Values estimated by a neural network for materials that may not exist.

1. Ni2Ti3O8 (No. 12): ML-r2SCAN+U constant-volume specific heat capacity at 298 K 0.62 J/g·K
2. ThU4O10 (No. 5): ML-r2SCAN+U constant-volume specific heat capacity at 298 K 0.24 J/g·K
3. BaMo2O7 (No. 2): ML-r2SCAN constant-volume specific heat capacity at 298 K 0.42 J/g·K
4. LiRuO4 (No. 88): ML-r2SCAN constant-volume specific heat capacity at 298 K 0.66 J/g·K
5. Sc6Al3As2Au2C5 (No. 1): ML-r2SCAN constant-volume specific heat capacity at 298 K 0.38 J/g·K
6. Au6SnWSe8 (F-43m): ML-r2SCAN constant-volume specific heat capacity at 298 K 0.18 J/g·K
7. Pb(BF4)Br (No. 186): ML-r2SCAN+rVV10 constant-volume specific heat capacity at 298 K 0.35 J/g·K
8. RbMg4Al2AgS8 (No. 2): ML-r2SCAN+rVV10 constant-volume specific heat capacity at 298 K 0.58 J/g·K
9. Al23B50 (No. 2): ML-r2SCAN constant-volume specific heat capacity at 298 K 0.95 J/g·K
10. Nb2NiSnO2 (No. 25): ML-r2SCAN constant-volume specific heat capacity at 298 K 0.32 J/g·K
11. Zr8C5N3 (No. 166): ML-r2SCAN constant-volume specific heat capacity at 298 K 0.37 J/g·K
12. ScHSBr3Cl (No. 19): ML-r2SCAN+rVV10 constant-volume specific heat capacity at 298 K 0.43 J/g·K
13. TcSO6F (P21/c): ML-r2SCAN constant-volume specific heat capacity at 298 K 0.61 J/g·K
14. Sr4RhTaO8 (No. 65): ML-r2SCAN constant-volume specific heat capacity at 298 K 0.37 J/g·K
15. Dy3BeIrS7 (No. 173): ML-r2SCAN constant-volume specific heat capacity at 298 K 0.29 J/g·K
16. SrAl4As4S (No. 160): ML-r2SCAN constant-volume specific heat capacity at 298 K 0.42 J/g·K